ML-r2SCAN predicts that Al alloyed with V (T = 900 K) has a Gibbs free energy of grain boundary segregation of -0.2 eV.
ML-r2SCAN gives Ni alloyed with K (T = 600 K) a Gibbs free energy of grain boundary segregation of -2.0 eV.
ML-r2SCAN predicts that Pd alloyed with N (T = 600 K) has a Gibbs free energy of grain boundary segregation of -0.4 eV.
ML-r2SCAN gives Ta alloyed with W (T = 600 K) a Gibbs free energy of grain boundary segregation of -0.1 eV.
ML-r2SCAN predicts that Cu alloyed with Sn (T = 400 K) has a Gibbs free energy of grain boundary segregation of -0.6 eV.
ML-r2SCAN gives Ti alloyed with Cl (T = 450 K) a Gibbs free energy of grain boundary segregation of -0.4 eV.
ML-r2SCAN predicts that Pd alloyed with Sb (T = 400 K) has a Gibbs free energy of grain boundary segregation of -0.4 eV.
ML-r2SCAN predicts that Ag alloyed with Ga (T = 400 K) has a Gibbs free energy of grain boundary segregation of -0.2 eV.
ML-r2SCAN gives Ir alloyed with S (T = 600 K) a Gibbs free energy of grain boundary segregation of -1.9 eV.
ML-r2SCAN gives Ir alloyed with Ni (T = 400 K) a Gibbs free energy of grain boundary segregation of -0.2 eV.
ML-r2SCAN predicts that Ru alloyed with La (T = 400 K) has a Gibbs free energy of grain boundary segregation of -1.6 eV.
ML-r2SCAN gives Mo alloyed with Be (T = 550 K) a Gibbs free energy of grain boundary segregation of -1.4 eV.
ML-r2SCAN predicts that Ag alloyed with Bi (T = 850 K) has a Gibbs free energy of grain boundary segregation of -0.3 eV.
ML-r2SCAN predicts that Cu alloyed with S (T = 700 K) has a Gibbs free energy of grain boundary segregation of -1.0 eV.
ML-r2SCAN predicts that Ni alloyed with O (T = 550 K) has a Gibbs free energy of grain boundary segregation of -1.3 eV.
ML-r2SCAN predicts that Ta alloyed with Au (T = 500 K) has a Gibbs free energy of grain boundary segregation of -0.6 eV.
ML-r2SCAN predicts that Ir alloyed with N (T = 450 K) has a Gibbs free energy of grain boundary segregation of -1.2 eV.
ML-r2SCAN predicts that Al alloyed with Te (T = 800 K) has a Gibbs free energy of grain boundary segregation of -1.1 eV.
ML-r2SCAN gives the Sr impurity in HCP Co at T = 450 K a Gibbs free energy of grain boundary segregation of -1.9 eV.
ML-r2SCAN gives Ni alloyed with Se (T = 550 K) a Gibbs free energy of grain boundary segregation of -0.9 eV.
ML-r2SCAN gives the Cr impurity in HCP Co at T = 850 K a Gibbs free energy of grain boundary segregation of -0.2 eV.
ML-r2SCAN predicts that Au alloyed with Pt (T = 550 K) has a Gibbs free energy of grain boundary segregation of -0.1 eV.
ML-r2SCAN gives the B impurity in HCP Co at T = 550 K a Gibbs free energy of grain boundary segregation of -1.3 eV.
ML-r2SCAN gives Ni alloyed with Au (T = 750 K) a Gibbs free energy of grain boundary segregation of -0.6 eV.